FeGaTe4Tl2 in I-42m, No. 121 was studied in ML-r²SCAN+rVV10, where its hole mass equals 0.6 m_e.